Estimated by a model fitted to DFT

film of CoGa(111) (Pm3̄m) on MnIr(112) (P4/mmm) by surrogate r²SCAN+rVV10 -> work of separation (WoS) 4.37 J m⁻²
P-3m1 Ta2C(0001) on Pnma IrSi(101) by surrogate r²SCAN+rVV10 -> work of separation (WoS) 4.98 J m⁻²
Hf(0001) on a MoN(101̄1) substrate by surrogate r²SCAN+rVV10 (remark: this method has passed no lab check, and failed one on pairs that react) -> interfacial cleavage energy 4.68 J m⁻²
P63/mmc Tm(10-10) on Fm-3m Pt(110) by surrogate r²SCAN+rVV10 -> work of separation (WoS) 5.62 J m⁻²